Estimated by a model fitted to DFT

At the ML-estimated r2SCAN+rVV10 level, monoclinic BaBiO<sub>3</sub>(10-1) grown on cubic SnF<sub>3</sub>(110) shows a work of separation W<sub>sep</sub> of 1.57 J m⁻².
According to ML-estimated r2SCAN+rVV10, orthorhombic Pt<sub>2</sub>Ge<sub>3</sub>(201) grown on trigonal Ni<sub>2</sub>In<sub>3</sub>(01-11) has a work of separation W<sub>sep</sub> of 1.89 J m⁻².
At the ML-estimated r2SCAN+rVV10 level, orthorhombic GeSe(100) on top of cubic K₂PtCl₆(111) shows a work of separation W<sub>sep</sub> of 0.27 J m⁻².
According to ML-estimated r2SCAN+rVV10, fcc Al(111) grown on cubic RhSi(110) has a work of separation W<sub>sep</sub> of 2.12 J m⁻².